Surrogate-model predictions

compound	functional	remark	work of separation [J m-2]
Zr2Se(100) deposited on Rh(110)	surrogate r2SCAN+rVV10	-	3.67
Cu(110) deposited on Ba2BiSbO6(11-20)	surrogate r2SCAN+rVV10	this method failed a lab check: work of separation	1.39
Pnma NiSi(001) on Pna21 MgSiN2(010)	surrogate r2SCAN+rVV10	this method failed a lab check: work of separation	2.51
CaAgAs(10-10) deposited on SrMg2Sb2(10-11)	surrogate r2SCAN+rVV10	-	1
NiSi2(111) deposited on MnPt(110)	surrogate r2SCAN+rVV10	-	3.19
CuAl2(101) deposited on CaO(100)	surrogate r2SCAN+rVV10	this method failed a lab check: work of separation	0.95
film of Cu3Au(111) on Ti5Si3(10−10) (Mn5Si3 structure)	surrogate r2SCAN+rVV10	this method has passed no lab check, and failed one on pairs that react	3.23
film of Ag(111) on Mg-terminated MgB2(0001) (aluminium diboride structure)	surrogate r2SCAN+rVV10	this method has passed no lab check, and failed one on pairs that react	2.3